Machine-learning estimates, not calculations

Interstitial Cu paired with a P substitutional on C (Cu_i–P_C) in 4H-SiC (P63mc) was studied in ML-HSE06, where its binding energy Eb (> 0 is attractive) for neutral pair from neutral constituents equals 1.28 eV.
Ga migration by the interstitial mechanism in Ge (Fd-3m) (diamond-cubic, charge +3) was studied in ML-estimated HSE06, where its migration barrier equals 0.74 eV.
W on In's site next to interstitial Fe in bixbyite In2O3 (Ia-3) was studied in ML-predicted HSE06, where its binding energy Eb (> 0 is attractive) for neutral pair from neutral constituents equals 0.28 eV.
Fe migration by the interstitial mechanism in SiGe (F-43m) (ordered zinc-blende, charge +2) was studied in ML-r2SCAN, where its migration barrier equals 0.73 eV.
A Zn substitutional on Hf paired with a S substitutional on O (Zn_Hf–S_O) in zircon-type HfSiO4 was studied in surrogate HSE06 (remark: shallow levels aren't counted), where its (2+/0) transition level above the valence band equals 1.76 eV.
Within ML-HSE06, a Sn substitutional on Si paired with an Ag substitutional on Si (Sn_Si–Ag_Si) in beta-Si3N4 is found to have a binding energy Eb (> 0 is attractive) for (Ag_Si-Sn_Si) (q = -5) from Ag_Si (q = -3) + Sn_Si (q = -2) of -1.73 eV.
Within surrogate HSE06, a Re substitutional on Mo paired with a F substitutional on S (Re_Mo–F_S) in 2H-MoS2 (P63/mmc) (remark: shallow levels aren't counted) is found to have a (0/-) acceptor level above the valence band of 1.39 eV.
Within ML-r2SCAN, diffusion of the P_Co-Va_Co complex in fluorite-type CoSi2 (Fm-3m) is found to have a migration barrier of 3.16 eV.
Within surrogate HSE06, interstitial C paired with a N substitutional on O (C_i–N_O) in rhombohedral perovskite AlLaO3 is found to have a binding energy Eb (> 0 is attractive) for neutral pair from neutral constituents of 2.32 eV.
Within ML-predicted HSE06, a Li substitutional on Si paired with a Ga substitutional on Si (Li_Si–Ga_Si) in low quartz (SiO2) (remark: shallow levels aren't counted) is found to have a (2-/3-) triple acceptor level above the valence band of 4.68 eV.
Al on Ca's site next to a vacancy of Ca in CaF2 (Fm-3m) was studied in surrogate HSE06 (remark: shallow levels aren't counted), where its (-/3-) transition level above the valence band equals 9.26 eV.
Within surrogate HSE06, a Na substitutional on Zr paired with an Al substitutional on Zr (Na_Zr–Al_Zr) in monoclinic ZrO2 (P21/c) (remark: shallow levels aren't counted) is found to have a (-/2-) double acceptor level above the valence band of 1.2 eV.
Within ML-estimated HSE06, C on O's site next to K on Ga's site in β-Ga2O3 (C2/m) (remark: shallow levels aren't counted) is found to have a (-/2-) double acceptor level above the valence band of 3.96 eV.
Within surrogate HSE06, a vacant O site paired with a Mg substitutional on Y (Va_O–Mg_Y) in cubic Y2O3 (remark: shallow levels aren't counted) is found to have a (+/0) donor level above the valence band of 3.7 eV.
Within ML-HSE06, a Ge substitutional on Zr paired with a Ca substitutional on Zr (Ge_Zr–Ca_Zr) in ZrHfO4 (Pc) (an ordered alloy) is found to have a binding energy Eb (> 0 is attractive) for (Ca_Zr-Ge_Zr) (q = -2) from Ca_Zr (q = -2) + Ge_Zr (q = 0) of 0.31 eV.
A vacant O site paired with a Si substitutional on Be (Va_O–Si_Be) in bromellite (BeO) was studied in surrogate HSE06 (remark: shallow levels aren't counted), where its (-/2-) double acceptor level above the valence band equals 7.34 eV.
Within ML-predicted HSE06, a Zr substitutional on Mg paired with a P substitutional on Mg (Zr_Mg–P_Mg) in rock-salt MgO is found to have a binding energy Eb (> 0 is attractive) for (P_Mg-Zr_Mg) (q = -2) from P_Mg (q = -2) + Zr_Mg (q = 0) of 2.1 eV.
Within ML-predicted HSE06, interstitial C paired with interstitial Be (C_i–Be_i) in zinc-blende GaP is found to have a binding energy Eb (> 0 is attractive) for (Be_i-C_i) (q = 0) from Be_i (q = 0) + C_i (q = 0) of 2.48 eV.
Interstitial C paired with an Al substitutional on Ga (C_i–Al_Ga) in wurtzite GaN (P63mc) was studied in estimated HSE06, where its binding energy Eb (> 0 is attractive) for neutral pair from neutral constituents equals 0.22 eV.
Within ML-predicted HSE06, interstitial Cl next to interstitial N in hexagonal La2O3 (P-3m1) is found to have a binding energy Eb (> 0 is attractive) for (Cl_i-N_i) (q = -2) from Cl_i (q = -1) + N_i (q = -1) of 0.29 eV.
N on O's site next to interstitial C in ceria (CeO2) (Fm-3m) was studied in estimated HSE06, where its binding energy Eb (> 0 is attractive) for (N_O-C_i) (q = -1) from N_O (q = -1) + C_i (q = 0) equals 1.01 eV.
Interstitial H paired with a Zr substitutional on Zn (H_i–Zr_Zn) in zinc-blende ZnSe was studied in ML-estimated HSE06, where its binding energy Eb (> 0 is attractive) for (Zr_Zn-H_i) (q = +1) from Zr_Zn (q = +2) + H_i (q = -1) equals 1.49 eV.
Sn_i diffusion in wurtzite ZnO (P63mc) (charge state 0) was studied in ML-HSE06, where its migration barrier equals 1 eV.
Ti migration by the interstitial mechanism in AlN (P63mc) (wurtzite, charge +4) was studied in estimated HSE06, where its migration barrier equals 2.13 eV.